Estimates, from a fitted model

# ML-estimated index n; ML-estimated compression modulus [GPa]; ML-estimated volume per atom [Å³ per atom]; ML-estimated formation enthalpy [eV atom⁻¹]
HgP2H2Cl14 | 1.76 8.0 26 -0.70
P-1 AlSrH2O2F3 | 1.51 60 10.4 -2.97
Pm-3m RbSrF3 | 1.39 42.7 20 -3.67
TiNdRbO4 | 2.07 98 14.7 -3.25
H2Mg5Ni2O11W | 1.90 136 9.6 -2.30
In2NiCl8 | 1.80 16.3 26 -1.19
BaTaF7 | 1.49 42.6 14.4 -3.75
HfSrGe2S7 | 2.39 40.3 23 -1.19
Gd3In4.99Eu0.01O12 | 2.02 158 13.7 -2.66
Ba3Fe2(OH)12 | 1.75 43.6 10.3 -1.62
K6Rb2Pb3Br20 | 1.87 12.1 35 -1.38
Sr3Ga2(SH)12 | 1.97 25.7 17.3 -0.81
CF3 | 1.28 6.6 13.2 -1.71
CaTi2B2O8 | 1.99 113 10.7 -3.10
N2H12BaCl4O2 | 1.60 20.8 12.4 -1.07
V2Mn3Rb2O12 | 2.14 57 14.4 -2.18
Ga2LiKRb4F12 | 1.42 38.9 15.5 -3.12
Zn0.986Te0.755Pd0.0026Bi0.2564 | 3.25 49.3 29 -0.44
MoRb2O3 | 1.88 42.0 19.3 -1.95
P21 MoNiGdRbO6 | 2.04 81 14.2 -2.39
InCl3 | 1.77 13.4 27 -1.40
MgH4NF3 | 1.39 33.4 8.4 -1.88
Ba2CCl2O3 | 1.69 40.2 20 -2.66
P213 K2O12S3Sr2 | 1.55 40.4 14.4 -2.33
Na2RbH6N3 | 1.55 17.6 12.4 -0.33
Fe2Cs6C4SO16 | 1.63 32.8 17.5 -1.87
R-3c Cs3NaCdCl6 | 1.62 17.1 32 -2.04
ZnH4NCl3 | 1.62 14.9 15.4 -0.89
Cs2Mo0.1Cr0.9O4 | 1.75 24.1 21 -2.13
Ba2MgP2H4O10 | 1.66 59 11.3 -2.50
Cr3Mn3Mg2K4S16 | 2.47 33.6 23 -1.07
Si2H8PdCl4 | 1.70 9.1 15.6 -0.45